These calculated values have been blurred a little, so none is exact.

With approximate r2SCAN, the vacancy formation energy for migration of the Zr(Ni)–V(Ni) pair in fcc Ni (Fm-3m, No. 225) is 1.70 eV.
The approximate r2SCAN binding energy (positive if they attract) (v_Hf(-4) + v_O(+2) → v_Hf–v_O(-2)) for an oxygen–hafnium divacancy in HfO2 (Pca2_1, No. 29) (remark: v_Hf(-4) may not be converged; v_Hf can rearrange into a lower defect) is about 3.5 eV.
In the approximate r2SCAN description of a Te substitutional complexed with an Al substitutional in diamond cubic Si, the lowest energy found relative to the nearest pair (charge +1, 5.45 Å apart) is 0.73 eV.
When In0.3125Ga0.6875P0.875Sb0.125/Al0.875Ga0.125As0.75P0.25 on GaAs(001) is treated with approximate HSE06 + SOC, the electron barrier from the first layer into the second is about -0.09 eV.
Note that the approximate r2SCAN partition energy (inside Si0.5Ge0.5 less inside Si) for C replacing Ge or Si at the interface between Si0.5Ge0.5 and the Si(110) substrate (1.19×10¹⁴ per cm²) (remark: the alloy is an ordered stand-in) is about 0.01 eV.
When a tetragonal SnO(001)/orthorhombic Sr2Nb2O7(010) junction is treated with approximate r2SCAN+rVV10 with HSE06 band edges, the conduction offset (film less substrate) is about -0.28 eV.
Approximate HSE06 binding energy (positive if they attract) (between neutral defects) for the Si vacancy complexed with a F dopant on an O site in Si2N2O (Cmc2_1, No. 36) (remark: the host may rearrange around F_O–v_Si(0); the host may rearrange around F_O(0); v_Si can rearrange into a lower defect): about 5.58 eV.
Turning to a MoO3/GaSe van der Waals heterostructure (remark: unreliable, as it has next to no gap), the approximate r2SCAN+rVV10 with HSE06 band edges electron barrier from the lower sheet into the upper amounts to -2.61 eV.
This section concerns a Sc dopant on a Si site complexed with a Ge dopant on a Si site in 4H-SiC, whose transition level above valence band (0/-1) in approximate r2SCAN is about 0.1 eV.
For a system consisting of the Ru (10-11) GB in a 3× supercell with C at both interstitial site 2 and the large-volume substitutional site, the approximate r2SCAN (VASP, on a learned potential's structure, coarse mesh) segregation energy per defect is about 0.19 eV.
